amorphous cobalt-zirconium-boron-tellurium (56 at.% Co, 14 at.% Zr, 27 at.% B and 3 at.% Te) | ML-r²SCAN (remark: a learned potential made the glass; the modulus is about 15% above a fully relaxed glass's) | E 169 GPa
Nb(110) coating on N-ended tungsten carbide-structured TaN(10−12) | ML-r2SCAN+rVV10 (remark: this method failed a lab check) | separation work 4.01 J m⁻²
Hf₂InN₃(110) slab [P4/mmm, No. 123] | ML-r²SCAN | workfunction 3.23 eV
Ge₄Te₃O(110) slab [P2/c, No. 13] | ML-r2SCAN+rVV10 | E_surf 0.29 J m⁻²
CaCo2Si [P63/mmc], Co and Si on each other's sites, charge: 0 | ML-r²SCAN | defect formation energy E_form of a closely spaced antisite pair 1.25 eV
Ag(111) on Ta-ended Ta2AlC(0001) (211 MAX structure) | ML-r2SCAN+rVV10 (remark: this method failed a lab check) | separation work 3.34 J m⁻²
F-43m InP(100) with a P-3m1 Sm₂O₂S(0001) overlayer, fit 2 | ML-r2SCAN+rVV10 with HSE06 band edges (remark: 4f levels left out) | valence band offset (Sm₂O₂S relative to InP) -1.40 eV
In [I4/mmm, No. 139], single copper impurity atom | ML-r²SCAN | heat of solution ΔH_sol from the pure element 0.77 eV